Approximate values: calculated results with some random noise added.

The approximate r2SCAN+rVV10 with HSE06 band edges number for the CBO (LaGaO₃ − BaO₂) of the LaGaO₃(100)/BaO₂(001) heterojunction is -0.47 eV.
Within approximate r2SCAN+rVV10 with HSE06 band edges, the CBO (Bi₂In₄S₉ − GeSe) for P21/m Bi2In4S9(001) on Pnma GeSe(001) comes to -0.81 eV.
For R-3m CuAlO2(01-12) on Pbam PbZrO3(001), approximate r2SCAN+rVV10 with HSE06 band edges gives the CBO (CuAlO₂ − PbZrO₃) as about 1.8 eV.
For Pnma GeSe(001) on Cmc21 Rb2S3(100), the CBO (GeSe − Rb₂S₃) expected from approximate r2SCAN+rVV10 with HSE06 band edges is 0.03 eV.
